MnTiS2O9 in P-1, (011) slab
functional: ML-r2SCAN+U+rVV10
ionisation energy: 7.85 eV

Ni-Y-Sn compound NiY2Sn in P6_3/mmc, (11-20) slab
functional: ML-RPBE
RPBE adsorption energy of O: -2.55 eV

Cs20K6Sb5Pd4Au5 in P-1
functional: ML-DFT-HSE06
predicted bandgap: 0.92 eV

BeZnSi2N4 in I-4, Al_Zn defect
functional: ML-r2SCAN with HSE06 band edges
remark: further charges may be stable
trap level Et − Ev (+/0): 4.75 eV

Ga14Ge51Te5S30 glass (at.%)
functional: ML-r2SCAN+D3
remark: a learned potential made the glass
energy of formation per atom: -0.19 eV/atom

zinc selenide ZnSe in P6_3mc, Se_Zn defect
functional: ML-DD-RSH-CAM
remark: further charges may be stable
trap level Et − Ev (+/0): 0.87 eV

amorphous SiO2–HfO2 dielectric stack whose Ga–Y–O interlayer contains 3.6×10¹⁴ cations per square centimetre (50% Ga and 50% Y)
functional: ML-DFT-r2SCAN
remark: a learned potential made the glass; this method failed a lab check; the HfO2 is largely crystalline
threshold-voltage change (ΔVTH): -0.173 V

K0.5Na0.5SbO3/BaSnO3 on La0.5Bi0.5LuO3(001)
functional: an ML model of a dielectric-dependent hybrid with spin–orbit coupling
remark: this method failed a lab check
VBO (K0.5Na0.5SbO3 relative to BaSnO3): 0.23 eV

ordered GaP0.25As0.75 in P-43m, neutral V_P defect, P-rich growth conditions
functional: ML-r2SCAN+rVV10
defect formation energy: 3.97 eV

Cd2As2O7 in Fd-3m, (110) slab
functional: ML-DFT-r2SCAN
ionisation energy: 6.57 eV

beryllium aluminum silicide BeAl2Si2 in C2/m
functional: ML-DFT-r2SCAN
remark: without LO-TO splitting
ω_max(Γ): 542 cm^-1

Nd2V2O4(SeO3)4·Li2O in C2/c
functional: ML-DFT-r2SCAN
hole effective mass mh*: 8.1 m₀

Lu5Al2Cu2 in R-3m
functional: ML-r2SCAN, quasi-harmonic to first order
mean linear thermal expansion coefficient at 300 K from r2SCAN: 12.4 10⁻⁶/K

Nb3TeAtAu3Cl3 in Cm
functional: ML-r2SCAN+rVV10
modulus of rigidity: 16.9 GPa

LaIr2/N-terminated diamond(100) Schottky contact
functional: ML-r2SCAN with HSE06 band edges
remark: this method failed a lab check
φBn: 3.48 eV

sodium lithium beryllium antimonide Na3LiBe4Sb4 in P-3m1, P_i defect
functional: an ML model of the study of a defect (r2SCAN, against HSE06's band edges)
remark: further charges may be stable
energy of formation of the defect with the Fermi energy at the gap centre, in the growth limit that favours it: 2.33 eV